Rough figures, taken from calculations and perturbed at random

4H-SiC, complex of As substituting for Si and Ge in place of one Si atom
functional: approximate HSE06
binding energy for E_F pinned at the conduction band's bottom: 0.08 eV

HfO2 in Pca21, Y-on-Hf substitution directly beside a single N atom replacing O
functional: approximate HSE06
remark: N_O–Y_Hf(+4) has rearranged away from the named sites; N_O–Y_Hf(+4) may not be converged; the host may rearrange around N_O(+7); N_O(+7) may not be converged; the host may rearrange around Y_Hf(+1)
binding energy (Fermi level at the host's own trapped hole's level): 0.4 eV